All values below are estimates from a machine-learned model of what the named method would give, not calculations or measurements. Some random noise has been added.

The estimated HSE prediction for the association energy (neutral pair from neutral constituents, positive means attraction) of the As-Ni pair (As_Ti–Ni_i) in anatase titanium dioxide (I41/amd) is 0.8 eV.
Method: estimated r2SCAN+rVV10; property: relaxed separation work (lower of the values for leaving the impurity on the film or on the substrate); structure: a film of NiAl(110) on NiSi(111) with B at a coverage of 0.44 ML at the interface (remark: this method has passed no lab check, and failed one on pairs that react); value: about 2.9 J/m².
The table lists the estimated r²SCAN interface segregation energy for S on a host lattice site at the interface of Li on Ge(110) (remark: an idealized interface) as -4.2 eV.
In the case of the Hf_i defect at an interface site in the W$_5$Si$_3$/Si(111) stack (remark: an idealized interface), the segregation energy per dopant atom from estimated r²SCAN is about -3.05 eV.
According to estimated r²SCAN, the segregation energy (best interface site versus semiconductor bulk, negative values favour pile-up) for Ag at an interstitial site placed at the ScIr-on-Si(111) interface (remark: an idealized interface) equals -1.9 eV.
